These calculated values have been blurred a little, so none is exact

{"compound": "gallium nitride", "system": "defect pair of Li at the Ga position and B at the Ga position", "method": "approximate HSE", "binding energy (positive if they attract) (Fermi level at the conduction band's bottom) [eV]": -0.05}
{"compound": "Si2N2O", "space_group": "Cmc21", "system": "N on O's site next to interstitial H", "method": "approximate HSE", "binding energy (positive if they attract) (Fermi level at the valence band's top) [eV]": 0.42}
{"compound": "polar orthorhombic hafnium oxide", "space_group": "Pca2_1", "system": "defect pair of an O-site vacancy and Ti at the Hf position", "method": "approximate HSE", "binding energy (positive if they attract) (Ti_Hf(-1) + v_O(0) → Ti_Hf–v_O(-1)) [eV]": 0.19}
{"compound": "4H-SiC", "space_group": "P63mc", "system": "Al on Si's site next to interstitial H", "method": "approximate HSE", "binding energy (positive if they attract) (between neutral defects) [eV]": 3.53}
{"compound": "bixbyite yttrium oxide", "system": "defect pair of an O-site vacancy and Al at the Y position", "method": "approximate HSE", "binding energy (positive if they attract) (Al_Y(0) + v_O(0) → Al_Y–v_O(0)) [eV]": -0.02}
{"compound": "zinc-blende GaAs", "space_group": "F-43m", "system": "Si on Ga's site next to Zn on Ga's site", "method": "approximate HSE", "binding energy (positive if they attract) (Si_Ga(+1) + Zn_Ga(-1) → Si_Ga–Zn_Ga(0)) [eV]": 0.55}
{"compound": "beta-gallium oxide", "space_group": "C2/m", "system": "defect pair of interstitial Li and S at the O position", "method": "approximate HSE", "binding energy (positive if they attract) (S_O(0) + Li_i(+1) → S_O–Li_i(+1)) [eV]": 0.68}
{"compound": "zinc oxide", "system": "defect pair of S at the O position and Cu at the Zn position", "method": "approximate HSE", "remark": "Cu_Zn–S_O can rearrange into a lower defect", "binding energy (positive if they attract) (Cu_Zn(+1) + S_O(0) + h⁺ → Cu_Zn–S_O(+2)) [eV]": 1.13}
{"compound": "bixbyite In2O3", "space_group": "Ia-3", "system": "C on O's site next to W on In's site", "method": "approximate HSE", "remark": "a level of C_O–W_In may be missing", "binding energy (positive if they attract) (C_O(+2) + W_In(+3) + 2 e⁻ → C_O–W_In(+3)) [eV]": 0.98}
{"compound": "beta-silicon nitride", "system": "defect pair of Ge at the Si position and C at the N position", "method": "approximate HSE", "binding energy (positive if they attract) (C_N(0) + Ge_Si(0) → C_N–Ge_Si(0)) [eV]": 0.51}
{"compound": "HfZrO4", "space_group": "Pc", "system": "Al on Zr's site next to Ti on Hf's site, an ordered alloy", "method": "approximate HSE", "binding energy (positive if they attract) (Al_Zr(-1) + Ti_Hf(0) → Al_Zr–Ti_Hf(-1)) [eV]": 0.21}
{"compound": "InGaZnO4", "space_group": "P2/m", "system": "Sn on In's site next to a vacancy of In, an ordered alloy", "method": "approximate HSE", "remark": "the host may rearrange around v_In(0)", "binding energy (positive if they attract) (between neutral defects) [eV]": 1.78}
{"compound": "α-Al2O3", "space_group": "R-3c", "system": "Ge on Al's site next to La on Al's site", "method": "approximate HSE", "binding energy (positive if they attract) (between neutral defects) [eV]": -0.05}
{"compound": "rutile germanium dioxide", "system": "defect pair of a Ge-site vacancy and As at the Ge position", "method": "approximate HSE", "remark": "the host may rearrange around As_Ge–v_Ge(0); As_Ge–v_Ge can rearrange into a lower defect; v_Ge(0) can rearrange into a lower defect; the host may rearrange around v_Ge(0); v_Ge can rearrange into a lower defect", "binding energy (positive if they attract) (between neutral defects) [eV]": 2.78}
{"compound": "hexagonal La2O3", "space_group": "P-3m1", "system": "Al on La's site next to N on O's site", "method": "approximate HSE", "binding energy (positive if they attract) (between neutral defects) [eV]": -0.12}
{"compound": "silicon", "system": "defect pair of interstitial Cu and B at a substitutional site", "method": "approximate HSE", "binding energy (positive if they attract) (between neutral defects) [eV]": 0.97}